ML-r²SCAN+rVV10 gives amorphous Si<sub>0.24</sub>C<sub>0.76</sub> (2.154 g/cc) (remark: a learned potential made the glass) a formation energy of 0.6 eV/atom.
ML-r²SCAN+rVV10 predicts that amorphous Se<sub>50</sub>Sb<sub>34</sub>Sr<sub>16</sub> (remark: a learned potential made the glass) has a formation energy of -0.6 eV/atom.